Estimates for ideal, clean interfaces

formula  theory  work of separation [J/m²]
Fm-3m Pt(110)/P2_1/m Ta2Se3(10-1) stack  ML-predicted r²SCAN+rVV10  1.84
I4/mmm TaNi2(110)/Cmcm YGe(001) stack  ML-predicted r²SCAN+rVV10  2.79
Pm-3n V3Sn(110)/Pm-3m RuAl(110) stack  ML-predicted r²SCAN+rVV10  5.11
P63/mmc Ti(0001) on P4/mmm SrNb4O6(001)  ML-predicted r²SCAN+rVV10  2.6